Surrogate-model predictions for known or invented materials (not simulated directly):

an ML model of the study of a defect (r2SCAN, against HSE06's band edges, with one trapped carrier's self-interaction removed) gives Mg at an interstitial site in lutetium tantalate in P2/c (remark: further charges may be stable) a ΔE_f of the defect at midgap under optimal growth conditions for its formation of 0.14 eV.
an ML model of the study of a defect (r2SCAN, against HSE06's band edges, with one trapped carrier's self-interaction removed) gives a Mn-on-Ni substitution in β-NiB4O7 (remark: further charges may be stable) a ΔE_f of the defect at midgap under optimal growth conditions for its formation of 0.30 eV.
ML-r2SCAN with HSE06 band edges predicts that a H antisite on the O site in C6H10N8O8Zn3 in P21/c (in the growth that favours it most) (remark: further charges may be stable) has a formation energy for E_F in the middle of the band gap of 1.97 eV.
ML-r2SCAN+rVV10 with HSE06 band edges gives a Se vacancy in Sn3Li4Se8 in R-3m (in the growth that favours it most) (remark: further charges may be stable) a formation energy for E_F in the middle of the band gap of 0.52 eV.
ML-r2SCAN with HSE06 band edges gives S on Cl's site in InCl3 in R-3c (in the growth that favours it most) (remark: further charges may be stable) a formation energy for E_F in the middle of the band gap of 1.32 eV.
an ML model of the study of a defect (r2SCAN+rVV10, against HSE06's band edges, with one trapped carrier's self-interaction removed) gives H at an interstitial site in mercuric sulfide in P3221 (remark: further charges may be stable) a ΔE_f of the defect at midgap under optimal growth conditions for its formation of 1.02 eV.
ML-r2SCAN with HSE06 band edges gives Mn at an interstitial site in InZn3CuS5 in P1 (in the growth that favours it most) (remark: further charges may be stable) a formation energy for E_F in the middle of the band gap of 1.84 eV.
ML-r2SCAN with HSE06 band edges gives a Ca-on-Cd substitution in Cd4TiZr3O12 in Pnma (in the growth that favours it most) (remark: further charges may be stable) a formation energy for E_F in the middle of the band gap of 0.20 eV.
ML-r2SCAN+rVV10 with HSE06 band edges gives interstitial H in KTbS2 in R-3m (in the growth that favours it most) (remark: further charges may be stable) a formation energy for E_F in the middle of the band gap of 1.68 eV.
an ML model of the study of a defect (r2SCAN, against HSE06's band edges) gives a Sc-on-Zr substitution in ferroelectric orthorhombic zirconium dioxide (remark: further charges may be stable) a ΔE_f of the defect at midgap under optimal growth conditions for its formation of -0.20 eV.
ML-r2SCAN with HSE06 band edges predicts that a vanadium-on-Ge substitution in Be2Ge2AsP3 in C2 (in the growth that favours it most) (remark: further charges may be stable) has a formation energy for E_F in the middle of the band gap of 1.51 eV.
ML-r2SCAN+rVV10 with HSE06 band edges predicts that a Cl-on-S substitution in platinum(IV) sulfide in P-3m1 (in the growth that favours it most) (remark: further charges may be stable) has a formation energy for E_F in the middle of the band gap of 1.33 eV.
an ML model of the study of a defect (r2SCAN, against HSE06's band edges) predicts that Ar at an interstitial site in HgMgSi2As4 in I-4 (remark: further charges may be stable) has a ΔE_f of the defect at midgap under optimal growth conditions for its formation of 3.89 eV.
an ML model of the study of a defect (r2SCAN, against HSE06's band edges) gives H at an interstitial site in germanium(II) oxide in P212121 (remark: further charges may be stable) a ΔE_f of the defect at midgap under optimal growth conditions for its formation of 1.51 eV.
ML-r2SCAN+rVV10 with HSE06 band edges gives a Si antisite on the Sn site in SnCd2SiAs4 in I-4 (in the growth that favours it most) (remark: further charges may be stable) a formation energy for E_F in the middle of the band gap of 0.07 eV.
ML-r2SCAN with HSE06 band edges predicts that N on O's site in K14Cd2O9 in P-3 (in the growth that favours it most) (remark: further charges may be stable) has a formation energy for E_F in the middle of the band gap of 3.06 eV.